Estimates, from a fitted model

Columns: ML-estimated zero-frequency dielectric constant; ML-estimated average atomic volume [Å³/atom]
Ge0.025Ti0.225Zr0.25Hf0.25Sn0.25O2 = 26.3 11.4
Y4AlGeNO8 = 11.9 13.7
Mg0.92Fe0.08O = 10.9 9.5
Ga0.8835Al0.0465O = 8.2 14.0
Mg0.3Ba0.7O = 18.4 18.1
Ho0.7Dy0.3FeO3 = 26.2 11.4
Si0.95Al0.05 = 12.2 21
B2GeLa2O8 = 12.4 11.9